Estimated by a model fitted to DFT

Q: What does estimated r2SCAN+rVV10 give for monoclinic manganese phosphorus trisulfide (001) with a trigonal Ni2In3(10-10) overlayer (remark: this method failed a lab check: work of separation)?
A: The W_sep is 0.6 J m-2.

Q: What does estimated r2SCAN+rVV10 give for P63/mmc InGaO3(11-20) on P4/nmm PbClF(001)?
A: The W_sep is 0.8 J m-2.

Q: What does estimated r2SCAN+rVV10 give for 6H silicon carbide (0001)A with a hexagonal gallium nitride (10-10) overlayer?
A: The W_sep is 3.9 J m-2.

Task: estimate the estimated r2SCAN+rVV10 result for trigonal Co2AlSi2(01-11) with a CsCl-type HoHg(100) overlayer.
Answer: W_sep 3.2 J m-2

Q: What does estimated r2SCAN+rVV10 give for cubic indium phosphide (111)B with a cubic aluminum arsenide (111)A overlayer?
A: The W_sep is 2.4 J m-2.

Task: estimate the estimated r2SCAN+rVV10 result for tetragonal strontium orthotitanate (110) with a rhombohedral aluminum fluoride (01-12) overlayer.
Answer: W_sep 1.1 J m-2

Q: What does estimated r2SCAN+rVV10 give for rhombohedral calcium carbonate (10-11) with a β-Mo2N(101) overlayer (remark: this method failed a lab check: work of separation)?
A: The W_sep is 1 J m-2.

Q: What does estimated r2SCAN+rVV10 give for rosiaite-type lead metaantimonate (11-20) with an orthorhombic copper germanium telluride (121) overlayer (remark: this method failed a lab check: work of separation)?
A: The W_sep is 1 J m-2.

Task: estimate the estimated r2SCAN+rVV10 result for tetragonal trinickel phosphide (100) with a cubic SrMg(110) overlayer.
Answer: W_sep 2.5 J m-2

Task: estimate the estimated r2SCAN+rVV10 result for monoclinic zirconia(110) with a hexagonal molybdenum monocarbide (10-10) overlayer (remark: this method failed a lab check: work of separation).
Answer: W_sep 1.3 J m-2

Q: What does estimated r2SCAN+rVV10 give for hexagonal boron nitride (0001) with a cubic cesium fluoride (100) overlayer?
A: The W_sep is 0.2 J m-2.

Q: What does estimated r2SCAN+rVV10 give for orthorhombic tin monosulfide (100) with a cubic NiMnSb(110) overlayer (remark: this method failed a lab check: work of separation)?
A: The W_sep is 0.9 J m-2.

Task: estimate the estimated r2SCAN+rVV10 result for orthorhombic SrCaSi(001) with a rhombohedral KSmS2(0001) overlayer.
Answer: W_sep 0.6 J m-2

Q: What does estimated r2SCAN+rVV10 give for the tin(100)/TiAl-ended Ti3AlC(001) interface (remark: this method has passed no lab check, and failed one on pairs that react)?
A: The W_sep is 2.1 J m-2.

Task: estimate the estimated r2SCAN+rVV10 result for monoclinic indium tantalate (010) with a tetragonal tungsten monoboride (001) overlayer (remark: this method failed a lab check: work of separation).
Answer: W_sep 1.7 J m-2

Q: What does estimated r2SCAN+rVV10 give for C2/m Nb6C5(11-1) on P6/mmm HfB2(0001)?
A: The W_sep is 4.5 J m-2.

Q: What does estimated r2SCAN+rVV10 give for Sb(0001) on LaPO4(001) (monazite structure) (remark: this method failed a lab check: a work of adhesion's change between two substrates)?
A: The W_sep is 0.3 J m-2.

Task: estimate the estimated r2SCAN+rVV10 result for α-Li3N(11-20) with an orthorhombic zirconium digermanide (010) overlayer (remark: this method failed a lab check: work of separation).
Answer: W_sep 2.1 J m-2

Task: estimate the estimated r2SCAN+rVV10 result for L12 VIr3(100) with a cubic SrHg(110) overlayer.
Answer: W_sep 2.8 J m-2

Task: estimate the estimated r2SCAN+rVV10 result for cubic osmium monosilicide (100) with a hexagonal vanadium phosphide (10-10) overlayer (remark: this method failed a lab check: work of separation).
Answer: W_sep 3.1 J m-2

Q: What does estimated r2SCAN+rVV10 give for zinc-blende beryllium telluride (100) with a tetragonal dimolybdenum boride (001) overlayer (remark: this method failed a lab check: work of separation)?
A: The W_sep is 2.7 J m-2.

Task: estimate the estimated r2SCAN+rVV10 result for perovskite Ti3AlC(100) with a fcc aluminum(100) overlayer.
Answer: W_sep 2.7 J m-2

Q: What does estimated r2SCAN+rVV10 give for tetragonal copper aluminum disulfide (110) with a L12 ScRh3(100) overlayer (remark: this method failed a lab check: work of separation)?
A: The W_sep is 2.2 J m-2.

Q: What does estimated r2SCAN+rVV10 give for tetragonal Ca4As2O(101) with an orthorhombic tin monosulfide (100) overlayer?
A: The W_sep is 0.8 J m-2.

Q: What does estimated r2SCAN+rVV10 give for hexagonal YCu5(0001) with a hexagonal tungsten carbide (11-20) overlayer?
A: The W_sep is 3.9 J m-2.

Task: estimate the estimated r2SCAN+rVV10 result for tetragonal Si3Ge(112) [diamond structure (110)] with a cubic gallium phosphide (100) overlayer.
Answer: W_sep 2.3 J m-2

Q: What does estimated r2SCAN+rVV10 give for bcc sodium(110) with a tetragonal dicobalt boride (110) overlayer?
A: The W_sep is 1.8 J m-2.

Task: estimate the estimated r2SCAN+rVV10 result for Pd(001) on N-ended Ti3AlN(111) (antiperovskite structure) (remark: this method has passed no lab check, and failed one on pairs that react).
Answer: W_sep 4 J m-2

Task: estimate the estimated r2SCAN+rVV10 result for P3121 GeO2(10-11) on Fmmm Cs2P3(001).
Answer: W_sep 0.7 J m-2

Q: What does estimated r2SCAN+rVV10 give for tetragonal niobium arsenide (001) with a cubic PtSn2(111) overlayer?
A: The W_sep is 2.7 J m-2.

Task: estimate the estimated r2SCAN+rVV10 result for Cmcm TaB(010) on R-3m Th3N4(0001) (remark: this method failed a lab check: work of separation).
Answer: W_sep 3.5 J m-2

Task: estimate the estimated r2SCAN+rVV10 result for the molybdenum(110)/N-ended ditantalum nitride (−12−11) interface (remark: this method has passed no lab check, and failed one on pairs that react).
Answer: W_sep 4.4 J m-2